Estimates for ideal, clean interfaces

When a film of LuPO₄ (100) (I4₁/amd) on HfSiO₄ (100) (I4₁/amd) is calculated with surrogate r2SCAN+rVV10, the work of interfacial separation is 2.36 J/m^2. We ran surrogate r2SCAN+rVV10 on Y (0001) in contact with Al₂O₃ (0001) (corundum type) (remark: this method failed a lab check: a work of adhesion's change between two substrates) and found that its work of separation (WoS) is 2.07 J/m^2. We ran surrogate r2SCAN+rVV10 on a film of ThGe (100) (Fm3̄m) on Zr (101̄1) (P6₃/mmc) and found that its work of interfacial separation is 2.82 J/m^2. When Fm-3m TbAs(100) on P42/mnm SnO2(110) is calculated with surrogate r2SCAN+rVV10 (remark: this method failed a lab check: work of separation), the work of interfacial separation is 1.41 J/m^2. We ran surrogate r2SCAN+rVV10 on Ni (001) in contact with K2NiF4-type Sr₂TiO₄ (001) (remark: this method failed a lab check: a work of adhesion's change between two substrates) and found that its work of separation (WoS) is 1.19 J/m^2. We ran surrogate r2SCAN+rVV10 on Fd-3m LiGa(100) on Fm-3m Rh(100) and found that its work of interfacial separation is 3.76 J/m^2. When a film of Bi₂Te₃ (0001) (R3̄m) on KTaO₃ (110) (Pm3̄m) is calculated with surrogate r2SCAN+rVV10, the work of interfacial separation is 0.31 J/m^2. We ran surrogate r2SCAN+rVV10 on a film of NdPt₂ (100) (Fd3̄m) on PtSn (101̄0) (P6₃/mmc) and found that its work of interfacial separation is 2.65 J/m^2. We ran surrogate r2SCAN+rVV10 on a film of MgTe₂ (100) (Pa3̄) on YN (100) (Fm3̄m) and found that its work of interfacial separation is 0.58 J/m^2. When Pt (111) in contact with rock salt-type KCl (110) is calculated with surrogate r2SCAN+rVV10 (remark: this method failed a lab check: a work of adhesion's change between two substrates), the work of separation (WoS) is 0.62 J/m^2. We ran surrogate r2SCAN+rVV10 on a film of PtIn₂ (111) (Fm3̄m) on SrAgP (0001) (P6₃/mmc) (remark: this method failed a lab check: work of separation) and found that its work of interfacial separation is 1.23 J/m^2. We ran surrogate r2SCAN+rVV10 on Sr(001) on GeO2(101) (rutile structure) (remark: this method failed a lab check: a work of adhesion's change between two substrates) and found that its work of separation (WoS) is 3.25 J/m^2. We ran surrogate r2SCAN+rVV10 on a film of Ti₃Se₄ (101̄0) (P6₃/m) on CdP₂ (010) (Pna2₁) (remark: this method failed a lab check: work of separation) and found that its work of interfacial separation is 1.13 J/m^2. When a film of BaAg₅ (101̄0) (P6/mmm) on CsF (100) (Fm3̄m) is calculated with surrogate r2SCAN+rVV10 (remark: this method failed a lab check: work of separation), the work of interfacial separation is 0.41 J/m^2. When I4/mmm TiGa3(112) on Pnma LaBO3(101) is calculated with surrogate r2SCAN+rVV10 (remark: this method failed a lab check: work of separation), the work of interfacial separation is 1.1 J/m^2. We ran surrogate r2SCAN+rVV10 on Fd-3m MgAl2O4(100) on Pnma CaZrO3(010) and found that its work of interfacial separation is 2.54 J/m^2. When a film of TiAlN₂ (001) (P4/mmm) [rock salt (100)] on MnPd (101) (P4/mmm) is calculated with surrogate r2SCAN+rVV10, the work of interfacial separation is 2.11 J/m^2. We ran surrogate r2SCAN+rVV10 on Cd (0001) in contact with anti-anatase-type Mo₂N (001) (remark: this method has passed no lab check, and failed one on pairs that react) and found that its work of separation (WoS) is 1.85 J/m^2. When a film of NbAs (103) (I4₁md) on Sn (110) (I4₁/amd) is calculated with surrogate r2SCAN+rVV10, the work of interfacial separation is 1.48 J/m^2. When a film of Cu₃Sn (100) (Pmmn) on Ti₂GaC (0001) (P6₃/mmc) is calculated with surrogate r2SCAN+rVV10, the work of interfacial separation is 3.74 J/m^2. When Pm-3m HoHg(110) on I-4 Cu2ZnSnS4(100) is calculated with surrogate r2SCAN+rVV10 (remark: this method failed a lab check: work of separation), the work of interfacial separation is 2.27 J/m^2. When a film of TiRe (100) (Pm3̄m) on CaTe (100) (Fm3̄m) is calculated with surrogate r2SCAN+rVV10 (remark: this method failed a lab check: work of separation), the work of interfacial separation is 1.9 J/m^2. When a film of YN (100) (Fm3̄m) on Ca₃VN₃ (100) (Cmcm) is calculated with surrogate r2SCAN+rVV10, the work of interfacial separation is 0.43 J/m^2. We ran surrogate r2SCAN+rVV10 on P-6m2 MoC(10-10) on I41/amd ScVO4(110) (remark: this method failed a lab check: work of separation) and found that its work of interfacial separation is 0.74 J/m^2. We ran surrogate r2SCAN+rVV10 on a film of YGe₃ (010) (Cmcm) on VFeSb (100) (F4̄3m) (remark: this method failed a lab check: work of separation) and found that its work of interfacial separation is 3.11 J/m^2. We ran surrogate r2SCAN+rVV10 on a film of BeO₂H₂ (001) (P2₁2₁2₁) on Cs₂HgO₂ (001) (I4/mmm) and found that its work of interfacial separation is 0.52 J/m^2. We ran surrogate r2SCAN+rVV10 on a film of Zr₃Te (100) (I4̄) on CrB (010) (Cmcm) and found that its work of interfacial separation is 3.96 J/m^2. When a film of RbN₃ (001) (I4/mcm) on KCl (100) (Fm3̄m) is calculated with surrogate r2SCAN+rVV10, the work of interfacial separation is 0.28 J/m^2. We ran surrogate r2SCAN+rVV10 on a film of In (110) (I4/mmm) on MgSb₂O₆ (100) (P4₂/mnm) (remark: this method failed a lab check: work of separation) and found that its work of interfacial separation is 1.25 J/m^2. We ran surrogate r2SCAN+rVV10 on a film of Ba₂Bi₂O₅ (101̄) (P2₁/c) on PbF₂ (111) (Fm3̄m) and found that its work of interfacial separation is 0.5 J/m^2. We ran surrogate r2SCAN+rVV10 on Hf (0001) in contact with fluorite-type NiSi₂ (110) (remark: this method has passed no lab check, and failed one on pairs that react) and found that its work of separation (WoS) is 4.04 J/m^2. When Sr (001) in contact with aluminium diboride-type MgB₂ (101̄1) is calculated with surrogate r2SCAN+rVV10 (remark: this method has passed no lab check, and failed one on pairs that react), the work of separation (WoS) is 1.55 J/m^2.